Estimates, from a fitted model

ML-estimated linear thermal expansion coefficient [10⁻⁶/K]
AgBr₀.₄Cl₀.₆: 32.3
GdSn₀.₉₂Ge₁.₀₈: 14.3
Rh₀.₇₂Pt₀.₂₈: 8.4
Li₁.₂Al₁.₈: 22.7
ZnIr(BO3)2 (R-3): 6.7
Ta0.8Nb0.2C0.93: 7.2
NiSe₃: 16.2
Ba2LaTaO6: 7.1
HgTe₀.₃Se₀.₇: 4.6
TiPt0.9Br0.1F6.5: 22.1
Zr₆SiInTe₄: 10.8
TiHf0.3Zr0.7F6.5: 1.9
F₃HZn: 14.1
Mo₄Y₂Sn₃C₃: 9.1
RbGeNbO₅: 8.6
TbDy(PO₄)₂: 6.4